None of the values below was calculated or measured; each is a machine-learned estimate of what the named method would yield. Some random noise has been added.

The table lists the ML-predicted HSE binding energy (positive if they attract) (between neutral defects) for Sr at the Ga position complexed with an interstitial Nb atom in zinc-blende gallium arsenide as about 2.2 eV.
For reference, the ML-predicted HSE association energy (neutral defects, positive = bound) for the zirconium–silicon complex (Zr(i)–Si(O)) in corundum (aluminium oxide) is 5.9 eV.
Q: What is the ML-predicted HSE pairing energy (neutral defects, energy cost of separating the pair) for the Fe-H pair (Feᵢ–H_O) in fluorite ceric oxide? A: about 2.1 eV.
Estimated E<sub>b</sub> for neutral defects (energy released on pairing) for the O<sub>N</sub>–Zr<sub>B</sub> complex in h-boron nitride (ML-predicted HSE): about 2.0 eV.
In this work, the binding energy (positive if they attract) (between neutral defects) for zinc at an interstitial site neighboring chlorine at an interstitial site (Zn_{i}–Cl_{i}) in hafnon (HfSiO4) at the ML-predicted HSE level is 5.2 eV.
Result for an In–Pt defect pair ($\mathrm{In_{Ga}}$–$\mathrm{Pt_{i}}$) in beta-Ga$_{2}$O$_{3}$ (C2/m), ML-predicted HSE level, binding energy (neutral defects, isolated defects minus complex): about 0.2 eV.
If you need the binding energy of the complex (neutral defects, energy released on pairing) for H on O's site next to Na on Y's site in cubic Y2O3 (Ia-3), ML-predicted HSE gives about 2.2 eV.
Checked the ML-predicted HSE E_b (> 0 is attractive) for neutral pair from neutral constituents for the copper–zinc complex (Cuᵢ–Znᵢ) in cuprite Cu₂O and got 1.5 eV.
With ML-predicted HSE, the binding energy of the complex (positive if bound) for neutral pair from neutral constituents for Hf on Sc's site next to Te on O's site in cubic Sc2O3 (Ia-3) is -0.35 eV.
Turning to substitutional Hf on the Mo site with the Ta_Mo substitutional defect as its nearest neighbour in 1L-MoS2, the ML-predicted HSE neutral-pair binding energy amounts to 1.02 eV.
The pair binding energy (neutral defects, > 0 is attractive) that ML-predicted HSE assigns to Cu on Ti's site next to interstitial O in rutile TiO2 (P42/mnm) is 0.0 eV.
Based on ML-predicted HSE, the defect-pair binding energy for the nearest-neighbour configuration of an empty Se lattice site and the Co adatom in 1L-WSe2 (remark: all defects neutral) is estimated at about 2.6 eV.
According to ML-predicted HSE, the pairing energy for neutral pair from neutral constituents (positive = bound) for In on B's site next to interstitial Zr in BN (F-43m) equals about 0.21 eV.
